Surrogate-model predictions.

When the (001) facet of C14H10Cl2N2O (P-1) is calculated with ML-r2SCAN+U, the ionization potential (IP) is 5.60 eV.
When the (010) surface of RbCdHfF7 (Cmcm) is calculated with ML-r²SCAN, the ionization potential (IP) is 7.38 eV.